| formula | symmetry | system | functional | remark | result |
|---|---|---|---|---|---|
| CsAu2F7 | C2/c | point defect S_F, Δμ at the growth limit of lowest defect ΔHf | ML-r2SCAN with HSE06 band edges | further charges may be stable | defect formation energy E^f for a mid-gap Fermi level 4.78 eV |
| a-P–Ca–O (23.2 at.% P, 9.5 at.% Ca and 67.4 at.% O) | - | - | ML-r2SCAN with HSE06's shift | a learned potential made the glass; this method failed a lab check | estimated Eg (Tauc) 7.34 eV |
| Ta2Ni on an InAlP2(001) substrate | - | - | ML-r2SCAN with HSE06 band edges | this method failed a lab check | φBn 1.09 eV |
| amorphous SiO2/HfO2 gate stack with 50% Ho–50% In oxide dipole layer | - | - | ML-r²SCAN | a learned potential made the glass; this method failed a lab check; the HfO2 is largely crystalline | Vt shift -0.225 V |
| Na3Y5Bi6 | R3 | - | ML-PBEsol | - | E_form -0.71 eV atom⁻¹ |
| PbTe | Fm-3m | point defect Sb_Pb, Δμ at the growth limit of lowest defect ΔHf | ML-r2SCAN+rVV10 with HSE06 band edges | further charges may be stable | defect formation energy E^f for a mid-gap Fermi level 0.19 eV |
| CaB4O7 | Pmn21 | In on B's site | ML-r2SCAN with HSE06 band edges | further charges may be stable | (0/−1) acceptor level above the valence band 6.15 eV |
| 1L-PdS2/NiAl(110) interface | - | - | ML-r2SCAN+rVV10 with HSE06 band edges | this method failed a lab check | φBn 0.77 eV |